Output of a DFT surrogate for possibly hypothetical materials (not first-principles results).

ML-r²SCAN predicts that a-SiO2/a-HfO2 (oxide layer: 50% Tb + 50% Zr) (remark: a learned potential made the glass; this method failed a lab check; the HfO2 is largely crystalline) has a change in threshold voltage of -0.247 V.
ML-r2SCAN+rVV10 predicts that MgBe4S5 in Cmc2_1 has a formation enthalpy of -1.29 eV/atom.
ML-r2SCAN with HSE06 band edges predicts that interstitial Nb in Sr2NbN3 in C2/c (remark: further charges may be stable) has a (+1/0) donor level above the valence band of 2.29 eV.
ML-r2SCAN+rVV10 with HSE06 band edges predicts that single-layer WSi2N4 on a VN(100) electrode (remark: this method failed a lab check) has a Schottky barrier to the conduction band of 0.68 eV.
ML-r2SCAN with HSE06's shift predicts that amorphous In10Se55Te35 (remark: a learned potential made the glass; this method failed a lab check) has an estimated optical band gap Eg from the Tauc plot of 0.79 eV.
ML-r2SCAN+rVV10 with HSE06 band edges predicts that the interface between Pb(111) and La2O3(0001) has a Schottky barrier to the conduction band of 2.21 eV.
ML-r2SCAN with HSE06 band edges gives a nitrogen-on-antimony substitution in half-Heusler ZrRhSb (growth conditions most conducive to defect formation) (remark: further charges may be stable) a formation energy ΔEf with the Fermi level at the center of the bandgap of 5.86 eV.
ML-GGA-PBEsol predicts that Hf2Zr8ZnSb5 in I422 has a bulk elastic modulus of 125 GPa.
ML-r²SCAN gives the calcium–ruthenium anti-site defect pair in Ca2Ru3O8 in C2/m (charge: 0) a ΔE for site exchange of a nearby atom pair of 2.64 eV.
ML-r²SCAN gives NaPb2B5O10 in P2_1/m a hole effective mass mp* of 3.09 m₀.
ML-r2SCAN+rVV10 with HSE06 band edges gives P21/c GeS2(001) on P-3m1 HfS2(0001) a valence band offset (GeS2 relative to HfS2) of -0.41 eV.
ML-HSE predicts that Ba3Si4P6 in P2_1/m has an estimated Eg of 1.05 eV.
ML-r2SCAN+rVV10 with HSE06 band edges predicts that R-3m BaGeF6(11-20) on P4/nmm LaCuOSe(102) has a valence band offset (BaGeF6 relative to LaCuOSe) of -6.15 eV.
ML-r2SCAN and r2SCAN+rVV10 predicts that Na3Sr3Li3Zn6As8 in P-1 has a static dielectric constant κ of 18.8.
ML-GGA-PBEsol predicts that the (001) face of Hf5Sc4InN6 in I4mm has a WF of 3.52 eV.
ML-r2SCAN+rVV10 predicts that the (1-10) face of K8Ga21CuAs14Se15 in P1 has an IP of 4.62 eV.